Surrogate-model predictions

| Crystal | Functional | Work of separation [J/m²] |
|---|---|---|
| C2/c Ta2O5(110) with an I-42d CuInSe2(101) overlayer | ML-estimated r2SCAN+rVV10 | 0.7 |
| P63/mmc Re(0001) on P63/mmc V2AlC(0001) | ML-estimated r2SCAN+rVV10 | 5.9 |